ML-r2SCAN+rVV10 predicts that hexagonal Cd3AsSe4Br (space group #186) (remark: without LO-TO splitting) has a highest Γ-point phonon frequency of 261 cm⁻¹.
ML-r2SCAN+rVV10 predicts that rhombohedral AsSb3Te6 (space group #160) (remark: without LO-TO splitting) has a highest Γ-point phonon frequency of 190 cm⁻¹.
ML-r2SCAN+rVV10 predicts that orthorhombic ScLiSrTeSe2 (space group #63) (remark: without LO-TO splitting) has a highest Γ-point phonon frequency of 365 cm⁻¹.
ML-r2SCAN+rVV10 predicts that CsNa2ErI6 (space group C2) (remark: without LO-TO splitting) has a highest Γ-point phonon frequency of 168 cm⁻¹.
ML-r2SCAN+U predicts that tetragonal InPtO3 (space group #99) (remark: without LO-TO splitting) has a highest Γ-point phonon frequency of 670 cm⁻¹.
ML-r2SCAN+rVV10 gives hexagonal HgAg2GeSe4 (space group #187) (remark: without LO-TO splitting) a highest Γ-point phonon frequency of 279 cm⁻¹.
ML-r2SCAN+U predicts that rhombohedral RuFeNi3ZnO8 (space group #160) (remark: without LO-TO splitting) has a highest Γ-point phonon frequency of 693 cm⁻¹.
ML-r2SCAN+U predicts that triclinic Ca9S8 (space group #1) (remark: without LO-TO splitting) has a highest Γ-point phonon frequency of 298 cm⁻¹.
ML-DFT (r2SCAN) predicts that cubic ordered Sr0.25Ba0.75F2 (space group #221) (remark: without LO-TO splitting) has a highest Γ-point phonon frequency of 310 cm⁻¹.
ML-DFT (r2SCAN) predicts that trigonal InYTlKSe4 (space group #156) (remark: without LO-TO splitting) has a highest Γ-point phonon frequency of 217 cm⁻¹.
ML-DFT (r2SCAN) gives BaCaBi2O6 (space group Pm) (remark: without LO-TO splitting) a highest Γ-point phonon frequency of 557 cm⁻¹.
ML-r2SCAN0 gives trigonal Nb2NiMg3O9 (space group #150) (remark: without LO-TO splitting) a highest Γ-point phonon frequency of 828 cm⁻¹.
ML-r2SCAN+U predicts that monoclinic CrVRa4O8 (space group #4) (remark: without LO-TO splitting) has a highest Γ-point phonon frequency of 789 cm⁻¹.
ML-DFT (r2SCAN) predicts that Ti2CrCd3O10 (space group Cmc21) (remark: without LO-TO splitting) has a highest Γ-point phonon frequency of 932 cm⁻¹.
ML-DFT (r2SCAN) gives AlGaTe3 (space group P-3) (remark: without LO-TO splitting) a highest Γ-point phonon frequency of 330 cm⁻¹.
ML-r2SCAN+rVV10 gives monoclinic GaOSe (space group #14) (remark: without LO-TO splitting) a highest Γ-point phonon frequency of 654 cm⁻¹.